Estimates for ideal, clean interfaces

## I-43m Pd16S7(110) on Pm-3m TmIn3(110)
surrogate r2SCAN+rVV10 results
work of separation per unit area: 3.2 J/m²

## tetragonal ZrSiS(001) on a cubic Nb3Al2C(100) substrate
surrogate r2SCAN+rVV10 results
work of separation per unit area: 1.8 J/m²

## trigonal SiTe2(10-10) on a monoclinic TaSe3(10-1) substrate
surrogate r2SCAN+rVV10 results
work of separation per unit area: 0.2 J/m²

## Pt3Sn(111) coating on Si-terminated V3Si(111)
surrogate r2SCAN+rVV10 results
remark: this method has passed no lab check, and failed one on pairs that react
interface separation energy: 3.7 J/m²

## pyrochlore Bi2Ru2O7(111) on an orthorhombic V3B4(112) substrate
surrogate r2SCAN+rVV10 results
work of separation per unit area: 2.9 J/m²

## P-62m TaN(10-11) on Immm Ti3B4(001)
surrogate r2SCAN+rVV10 results
work of separation per unit area: 3.5 J/m²

## Pm-3m HoHg(111) on P63/mmc Ru(10-10)
surrogate r2SCAN+rVV10 results
work of separation per unit area: 3.9 J/m²

## tetragonal Mo2B(211) on a P-Ti3AlC(100) substrate
surrogate r2SCAN+rVV10 results
work of separation per unit area: 4.6 J/m²

## Pm-3m ThTe(111) on Fm-3m K2SiF6(111)
surrogate r2SCAN+rVV10 results
remark: this method failed a lab check: work of separation
work of separation per unit area: 0.7 J/m²

## hexagonal Tc(10-10) on a cubic Si(111) substrate
surrogate r2SCAN+rVV10 results
remark: this method failed a lab check: work of separation
work of separation per unit area: 3.8 J/m²

## hexagonal Nb5N6(0001) on an orthorhombic perovskite GdGaO3(110) substrate
surrogate r2SCAN+rVV10 results
remark: this method failed a lab check: work of separation
work of separation per unit area: 2.8 J/m²

## Pm-3m HoMg(100) on P42/mnm V8N(110)
surrogate r2SCAN+rVV10 results
work of separation per unit area: 3.2 J/m²

## trigonal V6C5(0001) on a body-centered cubic Na(111) substrate
surrogate r2SCAN+rVV10 results
work of separation per unit area: 1.5 J/m²

## monoclinic TaAs2(20-1) on an orthorhombic PdGe(111) substrate
surrogate r2SCAN+rVV10 results
work of separation per unit area: 2 J/m²

## body-centered cubic V(100) on a fcc Cu(100) substrate
surrogate r2SCAN+rVV10 results
work of separation per unit area: 3.2 J/m²

## cubic ScSb(100) on a kesterite-type Cu2ZnGeTe4(001) substrate
surrogate r2SCAN+rVV10 results
remark: this method failed a lab check: work of separation
work of separation per unit area: 1.2 J/m²

## cubic Pd3Sn(100) on an orthorhombic InGaN2(100) [wurtzite (11-20)] substrate
surrogate r2SCAN+rVV10 results
remark: this method failed a lab check: work of separation
work of separation per unit area: 2.2 J/m²

## orthorhombic BaAg2(112) on an orthorhombic V3B4(001) substrate
surrogate r2SCAN+rVV10 results
work of separation per unit area: 2.2 J/m²

## hexagonal Ti2AlC(0001) on a rhombohedral perovskite LaCuO3(01-12) substrate
surrogate r2SCAN+rVV10 results
work of separation per unit area: 8.7 J/m²

## hexagonal YGa2(10-11) on a body-centered cubic Na(100) substrate
surrogate r2SCAN+rVV10 results
work of separation per unit area: 1 J/m²

## monoclinic Ni3Sn4(001) on a hexagonal La(0001) substrate
surrogate r2SCAN+rVV10 results
work of separation per unit area: 2.5 J/m²

## cubic ScN(100) on a cubic RbCl(100) substrate
surrogate r2SCAN+rVV10 results
work of separation per unit area: 0.4 J/m²

## tetragonal Hf3Ge2(110) on an orthorhombic MoO3(100) substrate
surrogate r2SCAN+rVV10 results
remark: this method failed a lab check: work of separation
work of separation per unit area: 3 J/m²

## monoclinic Ni3Sn4(100) on a tetragonal TiAl(110) substrate
surrogate r2SCAN+rVV10 results
work of separation per unit area: 3.1 J/m²

## P63/mcm Sc5Ge3(10-10) on Pm-3m ScAl3(100)
surrogate r2SCAN+rVV10 results
work of separation per unit area: 2.5 J/m²

## Pnnm PtGe2(110) on P4/mbm Mo3B2(201)
surrogate r2SCAN+rVV10 results
work of separation per unit area: 2.9 J/m²

## cubic TaN(100) on a hexagonal Nb2AlC(0001) substrate
surrogate r2SCAN+rVV10 results
work of separation per unit area: 3.9 J/m²

## orthorhombic FeB(110) on a L12 ThRh3(100) substrate
surrogate r2SCAN+rVV10 results
work of separation per unit area: 4.7 J/m²

## tetragonal Hf2Si(101) on an orthorhombic Ru5Si3(010) substrate
surrogate r2SCAN+rVV10 results
work of separation per unit area: 4.5 J/m²

## cubic GaAs(110) on a tetragonal InGaP2(100) [zincblende (110)] substrate
surrogate r2SCAN+rVV10 results
work of separation per unit area: 1.8 J/m²

## Pnma Sb2S3(100) on Fm-3m CeO2(110)
surrogate r2SCAN+rVV10 results
work of separation per unit area: 0.5 J/m²

## trigonal Se(10-10) on a cubic SrS(100) substrate
surrogate r2SCAN+rVV10 results
work of separation per unit area: 0.4 J/m²